# Estimates from a network trained on simulations for known or invented materials (not first-principles results)

Formula	Theory	Remark	Formation energy per atom [eV per atom]
amorphous Sr57Al30As13 oxide	ML-r2SCAN meta-GGA	a learned potential made the glass	-3.02
amorphous Si81Mn11Ta8 oxynitride with 6% N	ML-r2SCAN meta-GGA	a learned potential made the glass	-2.73
a-Ge5Si4Se91	ML-r²SCAN+D3	a learned potential made the glass	-0.01
a-(SiO2)0.68(SrO)0.18(MgO)0.14	ML-r2SCAN meta-GGA	a learned potential made the glass	-3.01
amorphous Si27Sb14Te37S22	ML-r²SCAN+D3	a learned potential made the glass	-0.19
amorphous As17Te83	ML-r²SCAN+D3	a learned potential made the glass	0.12
a-Ge26Si5Se69	ML-r²SCAN+D3	a learned potential made the glass	-0.20
amorphous Te23Se77	ML-r²SCAN+D3	a learned potential made the glass	0.09
a-Ge38As18Te24Se20	ML-r²SCAN+D3	a learned potential made the glass	0.01
amorphous Sb55La38Al7 oxide	ML-r2SCAN meta-GGA	a learned potential made the glass	-2.54
a-Ge37Si25Sb5Te21S12	ML-r²SCAN+D3	a learned potential made the glass	0.00
a-(Y2O3)0.317(SiO2)0.374(Sc2O3)0.195(Al2O3)0.114	ML-r2SCAN meta-GGA	a learned potential made the glass	-3.47
a-As12Te19Se69	ML-r²SCAN+D3	a learned potential made the glass	0.06
a-(La2O3)0.34(SiO2)0.582(Al2O3)0.078	ML-r2SCAN meta-GGA	a learned potential made the glass	-3.38
a-Si8As34Se8S50	ML-r²SCAN+D3	a learned potential made the glass	-0.18
a-(SiO2)0.684(Y2O3)0.25(Ta2O5)0.066	ML-r2SCAN meta-GGA	a learned potential made the glass	-3.25
a-(SrO)0.452(Ta2O5)0.142(Y2O3)0.148(SiO2)0.258	ML-r2SCAN meta-GGA	a learned potential made the glass	-3.30
a-(SiO2)0.446(Al2O3)0.205(SrO)0.349	ML-r2SCAN meta-GGA	a learned potential made the glass	-3.15
a-Ge25As21Se9S45	ML-r²SCAN+D3	a learned potential made the glass	-0.15
a-Ge18As28Se48S6	ML-r²SCAN+D3	a learned potential made the glass	-0.09
a-(SiO2)0.701(Y2O3)0.227(La2O3)0.071	ML-r2SCAN meta-GGA	a learned potential made the glass	-3.34
a-Ga12As32Sb27Se29	ML-r²SCAN+D3	a learned potential made the glass	-0.13
a-Si0.91Mg0.09O1.12N0.527	ML-r2SCAN meta-GGA	a learned potential made the glass	-2.22
a-As28Se72	ML-r²SCAN+D3	a learned potential made the glass	0.01
a-Si0.8Ta0.2O1.116N0.656	ML-r2SCAN meta-GGA	a learned potential made the glass	-2.11
a-(SiO2)0.519(Al2O3)0.252(La2O3)0.23	ML-r2SCAN meta-GGA	a learned potential made the glass	-3.27
amorphous As77Mg23 oxynitride with 37% N	ML-r2SCAN meta-GGA	a learned potential made the glass	-1.46
a-Si0.53Al0.47O1.015N0.5	ML-r2SCAN meta-GGA	a learned potential made the glass	-2.31
a-Ga11Si9Te13Se67	ML-r²SCAN+D3	a learned potential made the glass	-0.23
a-(Ta2O5)0.8(Y2O3)0.2	ML-r2SCAN meta-GGA	a learned potential made the glass	-2.98
a-Ge32As20Te48	ML-r²SCAN+D3	a learned potential made the glass	0.08
amorphous As25Ga26Si21Se28	ML-r²SCAN+D3	a learned potential made the glass	-0.30